Output of a DFT surrogate for materials that may not exist.

ML-HSE06 with spin–orbit coupling run on Si0.09375Ge0.90625/In0.3125Ga0.6875P0.9375Sb0.0625, (110) orientation, at the in-plane lattice constant of Ge (remark: this method failed a lab check) finished: valence band offset ΔE_v (positive if lower in the second layer) = 0.8 eV
ML-HSE06 with spin–orbit coupling run on Ge/Si0.875Ge0.09375Sn0.03125, (001) orientation, at the in-plane lattice constant of Si0.5Ge0.5 (remark: this method failed a lab check) finished: valence band offset ΔE_v (positive if lower in the second layer) = 0.7 eV
ML-HSE06 with spin–orbit coupling run on In0.375Ga0.625As0.375Sb0.625/In0.375Ga0.625As, (110) orientation, at the in-plane lattice constant of InP (remark: this method failed a lab check) finished: valence band offset ΔE_v (positive if lower in the second layer) = 0.7 eV
ML-HSE06 with spin–orbit coupling run on ZnS0.625Te0.375/Si0.9375Sn0.0625, (110) orientation, at the in-plane lattice constant of Ge (remark: this method failed a lab check) finished: valence band offset ΔE_v (positive if lower in the second layer) = -0.6 eV
ML-HSE06 with spin–orbit coupling run on Si0.25Ge0.75/ZnSe, (110) orientation, at the in-plane lattice constant of ZnSe (remark: this method failed a lab check) finished: valence band offset ΔE_v (positive if lower in the second layer) = 1.4 eV
ML-HSE06 with spin–orbit coupling run on GaAs0.5625P0.4375/Al0.625Ga0.375As, (110) orientation, at the in-plane lattice constant of GaAs (remark: this method failed a lab check) finished: valence band offset ΔE_v (positive if lower in the second layer) = 0.2 eV
ML-HSE06 with spin–orbit coupling run on In0.25Al0.0625Ga0.6875Sb/In0.8125Al0.1875P0.6875Sb0.3125, (001) orientation, at the in-plane lattice constant of GaSb (remark: this method failed a lab check) finished: valence band offset ΔE_v (positive if lower in the second layer) = 0.6 eV
ML-HSE06 with spin–orbit coupling run on Ge/AlAs0.625P0.375 on Ge(110) (remark: this method failed a lab check) finished: valence band offset ΔE_v (positive if lower in the second layer) = 1.4 eV
ML-HSE06 with spin–orbit coupling run on InP/AlAs0.125P0.25Sb0.625 on CdS(001) (remark: this method failed a lab check) finished: valence band offset ΔE_v (positive if lower in the second layer) = -0.6 eV
ML-HSE06 with spin–orbit coupling run on In0.0625Al0.9375As/In0.9375Ga0.0625As, (001) orientation, at the in-plane lattice constant of InAs (remark: this method failed a lab check) finished: valence band offset ΔE_v (positive if lower in the second layer) = -0.2 eV
ML-HSE06 with spin–orbit coupling run on In0.25Al0.75N/In0.3125Al0.6875N, (0001) orientation, at the in-plane lattice constant of GaN (remark: this method failed a lab check) finished: valence band offset ΔE_v (positive if lower in the second layer) = -0.2 eV
ML-HSE06 with spin–orbit coupling run on Si0.71875Ge0.28125/Si0.6875Ge0.21875Sn0.09375 on Si(001) (remark: this method failed a lab check) finished: valence band offset ΔE_v (positive if lower in the second layer) = -0.3 eV
ML-HSE06 with spin–orbit coupling run on InAs0.75P0.25/Zn0.1875Cd0.8125Se0.75Te0.25, (001) orientation, at the in-plane lattice constant of InAs (remark: this method failed a lab check) finished: valence band offset ΔE_v (positive if lower in the second layer) = 0.4 eV
ML-HSE06 with spin–orbit coupling run on Ge0.96875Sn0.03125/GaP, (001) orientation, at the in-plane lattice constant of In0.125Ga0.875As (remark: this method failed a lab check) finished: valence band offset ΔE_v (positive if lower in the second layer) = 0.8 eV
ML-HSE06 with spin–orbit coupling run on InAs0.125P0.875/Al0.75Ga0.25Sb on InP(001) (remark: this method failed a lab check) finished: valence band offset ΔE_v (positive if lower in the second layer) = -0.9 eV
ML-HSE06 with spin–orbit coupling run on In0.5625Ga0.4375P0.25Sb0.75/In0.5Al0.4375Ga0.0625As0.4375Sb0.5625, (001) orientation, at the in-plane lattice constant of GaSb (remark: this method failed a lab check) finished: valence band offset ΔE_v (positive if lower in the second layer) = 0.3 eV